Predictions of a model fitted to DFT for materials that may not exist.

PdAuF6 in P21/c by ML-HSE06 => predicted band gap 1.99 eV
hexagonal TlIO3 (thallium(I) iodate) in P6_3 by ML-GW (G0W0 from r2SCAN) => predicted band gap 4.80 eV
orthorhombic Nb4Ti3SrO17 in Cmcm by ML-HSE06 => predicted band gap 3.64 eV
orthorhombic Li3I2Cl in Immm by ML-HSE06 => predicted band gap 5.32 eV
C6H2O2N2Cl2 in P-1 by ML-HSE06 => predicted band gap 2.84 eV
HfZr32Te31 in I4/mmm by ML-HSE06 => predicted band gap 0.00 eV
rhombohedral LaAlB2O6 in R-3c by ML-HSE06 => predicted band gap 6.88 eV
Rb3BiSb2O6 in P-3m1 by ML-HSE06 => predicted band gap 2.15 eV
monoclinic Zn3O5C in P2/m by ML-HSE06 => predicted band gap 3.76 eV
monoclinic Li4MnSi3NiO11 in C2 by ML-HSE06 => predicted band gap 3.19 eV
monoclinic Cr2ScAg3O6 in C2/m by ML-HSE06 => predicted band gap 3.00 eV
orthorhombic SnGeTe4 in Cmc2_1 by ML-HSE06 => predicted band gap 0.31 eV
LaPS4 in C2/c by ML-DD-RSH-CAM with spin-orbit coupling => predicted band gap 3.89 eV
orthorhombic SnTa2BaSe4 in Pmm2 by ML-HSE06 => predicted band gap 0.00 eV
monoclinic Hg2PbCs2Te4 in C2/m by ML-DD-r2SCANH with spin-orbit coupling => predicted band gap 1.28 eV
orthorhombic ReTb3O7 in Amm2 by ML-HSE06 (remark: 4f levels left out) => predicted band gap 1.67 eV
rhombohedral PtTmSe3 in R-3 by ML-HSE06+D3 (remark: 4f levels left out) => predicted band gap 1.14 eV
Er2(Pb2O4)(HPO3)2·4H2O in P-1 by ML-HSE06 (remark: 4f levels left out) => predicted band gap 5.55 eV
orthorhombic ReI3 (rhenium triiodide) in Pmmn by ML-HSE06 => predicted band gap 0.99 eV
hexagonal SnRbSb in P6_3mc by ML-HSE06 => predicted band gap 0.69 eV
tetragonal In4Rh3Ru in P4/mmm by ML-HSE06 => predicted band gap 0.00 eV
orthorhombic HfK2O3 in Pnma by ML-HSE06 => predicted band gap 5.16 eV
CuNiGa4Te8 in R3m by ML-HSE06 => predicted band gap 0.00 eV
monoclinic RbCO2N4 in C2/c by ML-HSE06 => predicted band gap 2.25 eV
trigonal MgV2O6 (magnesium metavanadate) in P-31m by ML-DD-RSH-CAM => predicted band gap 3.41 eV
hexagonal Pt3SrBa4O12 in P6_3 by ML-HSE06 => predicted band gap 0.48 eV
monoclinic Zn24V15O64P in Cm by ML-HSE06 => predicted band gap 4.42 eV
monoclinic VNi2TeSe2 in P2_1/m by ML-HSE06 => predicted band gap 0.00 eV
orthorhombic Au6Ca5Sr in Cmcm by ML-HSE06 => predicted band gap 0.00 eV
monoclinic MgRhSe in P2_1/c by ML-HSE06 => predicted band gap 0.00 eV
tetragonal Cd7SrLi24I40 in I-4m2 by ML-HSEsol => predicted band gap 3.72 eV
tetragonal BePt2Pd in P4bm by ML-HSE06 => predicted band gap 0.00 eV